Estimated by a model fitted to DFT

At the ML-r2SCAN+rVV10 level, a Si (110)/Ag2O (110) stack shows a work of separation of 3.71 J/m².